Approximate values from a learned model for possibly hypothetical materials

ML-r2SCAN predicts that Ca8AlGa3Ni16Ag3Sn9 in P-4m2 has an interband ε2 (0.5 eV) of 86.
ML-r2SCAN+rVV10 predicts that Al2S in Cmcm has a vibrational free energy (50 K) of 46.7 meV/atom.
ML-r2SCAN predicts that Li4AlCr3O8 in P2/m has a mean field temperature of 264 K.
ML-HSE06 + spin-orbit coupling predicts that In0.375Ga0.625As/In0.75Al0.25P on Al0.75Ga0.25Sb(001) has a predicted second layer's gap of 1.04 eV.
ML-r2SCAN+U gives SrCr2GeO6 in R3 a mean field temperature of 74 K.
ML-r2SCAN gives SrPt2B2C in I4/mmm a formation energy with spin-orbit coupling of -0.55 eV/atom.
ML-r2SCAN gives Si9Ge4Ru2Au3 in Aea2 a universal anisotropy index of 0.48.
ML-r2SCAN+rVV10 predicts that SrNb12Se16 in P-1 has a volume of 20.7 Å³ per atom.
ML-r2SCAN gives Ca16Mg3AlGa15Sn5 in P4/mmm a universal anisotropy index of 0.190.
ML-r2SCAN gives La10InAg3Au in I4/mmm an absorption of a small sphere in water (700 to 1350 nm) of 4.31 μm²/μm³.
ML-r2SCAN+rVV10 gives Fr2O in R-3m an isochoric specific heat at 298 K of 0.164 J/(g K).
ML-r2SCAN+rVV10 gives TaTe4Br in P-1 a distance to the next conduction band of 0.24 eV.
ML-r2SCAN predicts that La3Sc3Cu2Ag2 in P-42m has a reflectance (633 nm) of 59.3 %.
ML-HSE06 predicts that Rb2SrTi2O6 (0 0 1) in I4/mmm (from the bulk band edges) has an electron affinity of 0.34 eV.
ML-r2SCAN gives copper aluminum ditelluride in I-42d a vibrational free energy (50 K) of 28.5 meV/atom.
ML-r2SCAN predicts that Sc4SiSbS2 in P4/mmm has a daylight through a 10 nm film of 35.7 %.